# Machine-learning estimates for materials that may not exist (not first-principles results)

ML-r2SCAN+rVV10 run on orthorhombic BrI2NY2 (space group Ibam, orthorhombic) finished: CBM effective mass = 0.86 m0
ML-r2SCAN+U run on rhombohedral CoGeO6Rh2 (space group R3m, rhombohedral) finished: CBM effective mass = 0.80 m0
ML-r²SCAN run on Rb8Ca3Ni3F20 (space group Pbam) finished: CBM effective mass = 24.3 m0
ML-r2SCAN+rVV10 run on cubic Cl5GaHg2 (space group I-43m, cubic) finished: CBM effective mass = 0.62 m0
ML-r2SCAN+rVV10 run on triclinic C6H6N2O5 (space group P-1, triclinic) finished: CBM effective mass = 5.6 m0
ML-r2SCAN, without spin-orbit coupling, over all directions run on rhombohedral Ba4CaGe5N11Y (space group R3, rhombohedral) finished: CBM effective mass = 0.35 m0
ML-r2SCAN+U run on orthorhombic HfO8V3 (space group Pca2_1, orthorhombic) finished: CBM effective mass = 5.1 m0
ML-r2SCAN+rVV10 run on cubic Ag2S3Sr2 (space group F-43m, cubic) finished: CBM effective mass = 0.29 m0
ML-r2SCAN+rVV10 run on monoclinic BTe2Tl (space group Cc, monoclinic) finished: CBM effective mass = 0.55 m0
ML-r2SCAN+rVV10 run on NaHoNiWO6 (space group P21) finished: CBM effective mass = 8.5 m0
ML-r²SCAN run on Ti2HfO6 (space group P42/mnm) finished: CBM effective mass = 2.15 m0
ML-r²SCAN run on monoclinic B3N7Rb2TiU (space group P2_1, monoclinic) finished: CBM effective mass = 7.1 m0
ML-r²SCAN run on rhombohedral BaBiMgO6Sb (space group R3, rhombohedral) finished: CBM effective mass = 0.69 m0
ML-r²SCAN run on triclinic CdGd2LaO8V (space group P-1, triclinic) finished: CBM effective mass = 9.1 m0
ML-r²SCAN run on trigonal CdNiO6Si (space group P-31c, trigonal) finished: CBM effective mass = 3.9 m0
ML-r2SCAN+rVV10 run on monoclinic C14H8Cl2O2 (space group P2/c, monoclinic) finished: CBM effective mass = 4.4 m0
ML-r²SCAN run on tetragonal Ca2O2S2Si (space group P4_2/nmc, tetragonal) finished: CBM effective mass = 0.54 m0
ML-r2SCAN+U run on triclinic Br5CCe3 (space group P-1, triclinic) finished: CBM effective mass = 12.5 m0
ML-r²SCAN run on monoclinic LiS6Ta (space group Cc, monoclinic) finished: CBM effective mass = 2.31 m0
ML-r²SCAN run on monoclinic CaH2O8STe (space group P2, monoclinic) finished: CBM effective mass = 1.91 m0
ML-r2SCAN+rVV10 run on rhombohedral Mg3PSb (space group R-3, rhombohedral) finished: CBM effective mass = 0.35 m0
ML-r²SCAN run on monoclinic B2BiNa3O6 (space group P2_1/c, monoclinic) finished: CBM effective mass = 1.31 m0
ML-r2SCAN+rVV10 run on orthorhombic AuBO3 (space group Pnma, orthorhombic) finished: CBM effective mass = 1.57 m0
ML-r2SCAN+U run on triclinic Co3Mn2O20Ta6 (space group P1, triclinic) finished: CBM effective mass = 7.2 m0